Surrogate-model predictions

trigonal SiO$_{2}$(10-10) covered by hexagonal Co(10-10)
functional: surrogate r²SCAN+rVV10
remark: this method failed a lab check: work of separation
work of separation: 2.6 J m-2

GaSb(100) covered by LaGa$_{2}$(10-12)
functional: surrogate r²SCAN+rVV10
remark: this method failed a lab check: work of separation
work of separation: 2 J m-2